A fitted model's guesses for materials that may not exist (not simulated directly):

We ran ML-r2SCAN+rVV10 with HSE06 band edges on LaAlO₃(101̄4) (rhombohedral perovskite type) with a K(110) overlayer and found that its Ec − EF at the interface is 0.49 eV.
We ran ML-r2SCAN+rVV10 with HSE06 band edges on NaTaO₃(010) (orthorhombic perovskite type) with a Zr(0001) overlayer and found that its Ec − EF at the interface is 0.05 eV.
When Pd(111) on Sc2O3(110) (bixbyite structure) is calculated with ML-r2SCAN+rVV10 with HSE06 band edges, the Ec − EF at the interface is 2.98 eV.
We ran ML-r2SCAN+rVV10 with HSE06 band edges on BaO(001) (rock salt type) with a Cu₃Au(111) overlayer and found that its Ec − EF at the interface is 1.80 eV.
We ran ML-r2SCAN+rVV10 with HSE06 band edges on Ni(001) on Si-ended La2SiO5(010) (X1 oxyorthosilicate structure) and found that its Ec − EF at the interface is 2.30 eV.
We ran ML-r2SCAN+rVV10 with HSE06 band edges on CuPd(110) on Ti-ended CaTiO3(010) (orthorhombic perovskite structure) and found that its Ec − EF at the interface is 0.72 eV.
When ZrSiO₄(100) (zircon type) with an Al(001) overlayer is calculated with ML-r2SCAN+rVV10 with HSE06 band edges, the Ec − EF at the interface is 1.48 eV.
We ran ML-r2SCAN+rVV10 with HSE06 band edges on LaInO₃(100) (orthorhombic perovskite type) with a Pt(001) overlayer and found that its Ec − EF at the interface is 2.04 eV.
We ran ML-r2SCAN+rVV10 with HSE06 band edges on Li₃PO₄(110) (lithiophosphate type) with a Cd(0001) overlayer and found that its Ec − EF at the interface is 4.58 eV.
We ran ML-r2SCAN+rVV10 with HSE06 band edges on Y₂O₃(110) (bixbyite type) with a Pt(111) overlayer and found that its Ec − EF at the interface is 3.10 eV.
When Sr-terminated SrSnO₃(010) (orthorhombic perovskite type) with a Mo(110) overlayer is calculated with ML-r2SCAN+rVV10 with HSE06 band edges, the Ec − EF at the interface is -0.13 eV.
We ran ML-r2SCAN+rVV10 with HSE06 band edges on Ti-terminated PbTiO₃(100) (tetragonal perovskite type) with a Ru(0001) overlayer and found that its Ec − EF at the interface is 0.77 eV.
We ran ML-r2SCAN+rVV10 with HSE06 band edges on Y₂Si₂O₇(110) (thortveitite type) with a Ni(001) overlayer and found that its Ec − EF at the interface is 2.46 eV.
We ran ML-r2SCAN+rVV10 with HSE06 band edges on Si₂N₂O(010) (sinoite type) with a Pb(111) overlayer and found that its Ec − EF at the interface is 4.26 eV.
We ran ML-r2SCAN+rVV10 with HSE06 band edges on Ir(111) on LiNbO3(11−20) (lithium niobate structure) and found that its Ec − EF at the interface is 1.45 eV.
When SiO₂(0001) (quartz structure) with a Re(0001) overlayer is calculated with ML-r2SCAN+rVV10 with HSE06 band edges, the Ec − EF at the interface is 2.69 eV.
When InTaO₄(1̄11) (wolframite type) with a CuZn(110) overlayer is calculated with ML-r2SCAN+rVV10 with HSE06 band edges, the Ec − EF at the interface is 1.96 eV.
When C(001) (diamond structure) with a Rh(111) overlayer is calculated with ML-r2SCAN+rVV10 with HSE06 band edges, the Ec − EF at the interface is 4.51 eV.
When AlF₃(011̄2) (rhombohedral trifluoride type) with an Al(111) overlayer is calculated with ML-r2SCAN+rVV10 with HSE06 band edges, the Ec − EF at the interface is 1.67 eV.
When Re(0001) on Li2O(111) (antifluorite structure) is calculated with ML-r2SCAN+rVV10 with HSE06 band edges, the Ec − EF at the interface is 5.10 eV.
We ran ML-r2SCAN+rVV10 with HSE06 band edges on GeO₂(0001) (quartz structure) with an In(101) overlayer and found that its Ec − EF at the interface is 0.19 eV.
When YAlO₃(100) (orthorhombic perovskite type) with a Sb(0001) overlayer is calculated with ML-r2SCAN+rVV10 with HSE06 band edges, the Ec − EF at the interface is 3.80 eV.
We ran ML-r2SCAN+rVV10 with HSE06 band edges on WO₃(001) (monoclinic tungsten trioxide type) with a Pb(001) overlayer and found that its Ec − EF at the interface is 0.26 eV.
We ran ML-r2SCAN+rVV10 with HSE06 band edges on Ti-terminated PbTiO₃(100) (tetragonal perovskite type) with a K(110) overlayer and found that its Ec − EF at the interface is 0.15 eV.
We ran ML-r2SCAN+rVV10 with HSE06 band edges on CaO(001) (rock salt type) with a Co(0001) overlayer and found that its Ec − EF at the interface is 2.63 eV.
When La(001) on Al2O3(0001) (corundum structure) is calculated with ML-r2SCAN+rVV10 with HSE06 band edges, the Ec − EF at the interface is 3.26 eV.
When Re(0001) on BaO(110) (rock salt structure) is calculated with ML-r2SCAN+rVV10 with HSE06 band edges, the Ec − EF at the interface is 0.32 eV.
When V(110) on LiCl(001) (rock salt structure) is calculated with ML-r2SCAN+rVV10 with HSE06 band edges, the Ec − EF at the interface is 2.76 eV.
When SrHfO₃(001) (orthorhombic perovskite type) with a Cu(111) overlayer is calculated with ML-r2SCAN+rVV10 with HSE06 band edges, the Ec − EF at the interface is 2.14 eV.
When Ru(0001) on Li2CO3(001) (zabuyelite structure) is calculated with ML-r2SCAN+rVV10 with HSE06 band edges, the Ec − EF at the interface is 4.07 eV.
When Ni(001) on LaGaO3(100) (orthorhombic perovskite structure) is calculated with ML-r2SCAN+rVV10 with HSE06 band edges, the Ec − EF at the interface is 2.03 eV.
When NaCl(110) (rock salt type) with a Rh(111) overlayer is calculated with ML-r2SCAN+rVV10 with HSE06 band edges, the Ec − EF at the interface is 2.81 eV.